A fitted model's guesses for possibly hypothetical materials:

ML-BEEF-vdW, on RPBE's structures predicts that the cubic HgSc2S4 (210) surface (space group Fd-3m, no. 227) has a BEEF-vdW hydrogen adsorption energy E_ads of 0.11 eV. an ML model of the study of adsorption in HSE06 (starting from r2SCAN+rVV10's structures) predicts that the triclinic Ag2Se2O7 (102) surface (space group P-1, no. 2) has a hydrogen adsorption energy calculated with the HSE06 hybrid functional of -0.47 eV. an ML model of the study of adsorption in HSE06+D4 (starting from r2SCAN's structures) predicts that the hexagonal Ni2As (10-10) surface (space group P-62m, no. 189) has an adsorption energy ΔE_C calculated with HSE06+D4 of 2.75 eV. ML-RPBE predicts that the orthorhombic Hf3Mo3B4 (122) surface (space group Amm2, no. 38) has a RPBE adsorption energy of H of -1.07 eV.